Estimated by a model fitted to DFT

wurtzite ZnO, In interstitial [+1] | ML-HSE06 | hopping barrier for long-range diffusion: 0.79 eV